Rough figures, taken from calculations and perturbed at random.

According to approximate HSE06 hybrid DFT, the binding energy (positive if they attract) (between neutral defects) for the phosphorus-yttrium pair (PGe–YGe) in alpha-quartz germanium dioxide (P3121, no. 152) (remark: Y_Ge can rearrange into a lower defect) equals 4.5 eV.
For the valence offset (film less substrate) of BAs (111)B/CaAgP (0001), approximate r2SCAN+rVV10 with HSE06 band edges yields about 0.07 eV.
Our approximate r2SCAN meta-GGA estimate of the segregation energy at the deepest site for Rh with Re in solid solution (500 K) is -0.3 eV.
Evaluating the upper bound on the migration barrier (within the (1 0 0) plane) for In migration by the interstitial mechanism in Al2O3 (C2/m, θ-phase, charge +1) with approximate r2SCAN meta-GGA gives about 2.64 eV.
The table lists the approximate HSE06 hybrid DFT valence band offset (Ge less Si) for the interface of Ge on Si(111) as 1.0 eV.
Checked the approximate r2SCAN meta-GGA migration barrier (within the (0 0 1) plane) for Ge(i) diffusion in hexagonal boron nitride (2+ charge state) and got 0.64 eV.
Here the conduction offset (film less substrate) for FeAs2 (101)/CsAu (100) is given by approximate r2SCAN+rVV10 with HSE06 band edges as about 0.2 eV.
Based on approximate r2SCAN meta-GGA, the free energy of segregation to grain boundaries for Ba in Ir at 750 K is estimated at about -3.35 eV.
Property: binding energy (positive if they attract) (between neutral defects); system: the fluorine-indium pair (FN–InGa) in gallium nitride (GaN); approximate HSE06 hybrid DFT value: 1.0 eV.
Within the approximate r2SCAN meta-GGA approximation, the segregation energy (from the interior of AlAs) for Zn in place of Al or Ga at the interface of AlAs on GaAs(001) (0.78×10¹⁴ per cm²) takes the value about -0.27 eV.
The short answer is that the approximate HSE06 hybrid DFT transition level above valence band (0/-2) for the oxygen-hydrogen pair (O(F)–H(i)) in fluorite calcium fluoride is about 8.2 eV.
With the approximate r2SCAN+rVV10 with HSE06 band edges functional, the hole barrier from the lower sheet into the upper for a HfSe2/PbI2 van der Waals heterostructure (remark: this method failed a lab check: barrier for holes) works out to -0.66 eV.
Method: approximate r2SCAN meta-GGA; property: metastable transition level above valence band (0/-1); structure: Be on Ga's site next to Cd on Ga's site in wurtzite GaN (P63mc); value: about 0.46 eV.
What does approximate HSE06 hybrid DFT give for the metastable transition level below conduction band (+2/+1) of the nitrogen-nitrogen pair (NSe–NSe) in zinc selenide (ZnSe) (remark: the host may rearrange around N_Se–N_Se(+2))? 0.96 eV.
Approximate r2SCAN meta-GGA | substitutional Al on the Ga or In site at the In0.25Ga0.75As/GaAs(001) heterointerface (0.78×10¹⁴ atoms/cm²) | segregation energy (from the interior of GaAs) | -0.08 eV
For migration of the Al(Ir)–V(Ir) pair in iridium (Ir), the approximate r2SCAN meta-GGA vacancy formation energy is about 1.6 eV.
